trisodium hexafluorochromate (Na₃CrF₆) [Pna2₁] / ML-r2SCAN+U and HSE06 / electronic part of the polarisability (αel) 7.3 Å³ per formula unit
Au₂CuTaSe₄ [Fddd] / ML-hybrid DFT (HSE06) / electronic part of the polarisability (αel) 33.0 Å³ per formula unit
ScHfTaO₆ [P4₂nm] / ML-hybrid DFT (HSE06) / electronic part of the polarisability (αel) 13.7 Å³ per formula unit
BaAg₂HfF₈ [I4̄] / ML-DFT (r2SCAN) / electronic part of the polarisability (αel) 14.9 Å³ per formula unit
BaSn(BO3)2 [R-3] / ML-hybrid DFT (HSE06) / electronic part of the polarisability (αel) 12.2 Å³ per formula unit
CsFe(HPO₃)₂ [P6₃mc] / ML-r2SCAN+U and HSE06 / electronic part of the polarisability (αel) 14.9 Å³ per formula unit
RbAl(CO3)(OH)2 [Cmcm] / ML-DFT (r2SCAN) / electronic part of the polarisability (αel) 9.0 Å³ per formula unit
Ca5Ag2C6O19 [Pmm2] / ML-hybrid DFT (HSE06) / electronic part of the polarisability (αel) 37.7 Å³ per formula unit
KScSe₂ [R3̄m] / ML-r2SCAN and r2SCAN+rVV10 / electronic part of the polarisability (αel) 14.8 Å³ per formula unit
ZnNiHfO4 [Imma] / ML-r2SCAN+U and HSE06 / electronic part of the polarisability (αel) 9.6 Å³ per formula unit
LiV₇O₁₆ [Pm] / ML-r2SCAN+U and HSE06 / electronic part of the polarisability (αel) 38.9 Å³ per formula unit
Ba₁₀Si₃WO₂₂ [Ima2] / ML-hybrid DFT (HSE06) / electronic part of the polarisability (αel) 56.2 Å³ per formula unit
Cu₄O(NO₄)₂ [P1̄] / ML-r2SCAN and HSE06 / electronic part of the polarisability (αel) 18.5 Å³ per formula unit
SrLiNpTl2F9 [P-1] / ML-hybrid DFT (HSE06) / electronic part of the polarisability (αel) 18.4 Å³ per formula unit
HfTi2Sn2Pb2O12 [P2/c] / ML-hybrid DFT (HSE06) / electronic part of the polarisability (αel) 32.9 Å³ per formula unit
Li₂CaP₄O₁₂ [P4/nbm] / ML-DFT (r2SCAN) / electronic part of the polarisability (αel) 18.0 Å³ per formula unit
SrCaSbN₃ [P1̄] / ML-hybrid DFT (HSE06) / electronic part of the polarisability (αel) 13.3 Å³ per formula unit
Sr₁₀La₃V₃O₂₆ [P6₃/m] / ML-hybrid DFT (HSE06) / electronic part of the polarisability (αel) 60.0 Å³ per formula unit
boron monoxide (BO) [Imm2] / ML-hybrid DFT (HSE06) / electronic part of the polarisability (αel) 2.49 Å³ per formula unit
Fr₂TcSi₆O₁₅ [P1̄] / ML-DFT (r2SCAN) / electronic part of the polarisability (αel) 32.3 Å³ per formula unit
Rb₂KUCl₆ [Fm3̄m] / ML-hybrid DFT (HSE06) / electronic part of the polarisability (αel) 27.7 Å³ per formula unit
K2PtS2 [Immm] / ML-hybrid DFT (HSE06) / electronic part of the polarisability (αel) 15.8 Å³ per formula unit
Ta₂SnRuO₈ [C2] / ML-hybrid DFT (HSE06) / electronic part of the polarisability (αel) 21.1 Å³ per formula unit
CaAu₂(CrO₄)₄ [I222] / ML-DFT (r2SCAN) / electronic part of the polarisability (αel) 43.0 Å³ per formula unit
Zn₃PtO₅ [Pbam] / ML-hybrid DFT (HSE06) / electronic part of the polarisability (αel) 13.6 Å³ per formula unit
Sc₂MoO₆ [C2/c] / ML-DFT (r2SCAN) / electronic part of the polarisability (αel) 14.2 Å³ per formula unit
TiVF4 [P63/mcm] / ML-hybrid DFT (HSE06) / electronic part of the polarisability (αel) 6.8 Å³ per formula unit
MnZn₃BiSbO₉ [P3̄m1] / ML-hybrid DFT (HSE06) / electronic part of the polarisability (αel) 24.8 Å³ per formula unit
La₂S₆O₂₁ [P1̄] / ML-hybrid DFT (HSE06) / electronic part of the polarisability (αel) 31.8 Å³ per formula unit
AcB₂O₄Br [P1̄] / ML-DFT (r2SCAN) / electronic part of the polarisability (αel) 12.7 Å³ per formula unit
Sn₂SmAl₃O₈ [Cc] / ML-hybrid DFT (HSE06) / electronic part of the polarisability (αel) 22.3 Å³ per formula unit
barium dihydride (BaH₂) [Pnma] / ML-r2SCAN and HSE06 / electronic part of the polarisability (αel) 6.18 Å³ per formula unit